Estimated by a model fitted to DFT

monoclinic HfO2 [P21/c], B on Hf's site next to Zr on Hf's site by ML-estimated HSE06 hybrid DFT -> pair binding energy (energy cost of separating the pair) for neutral defects 0.05 eV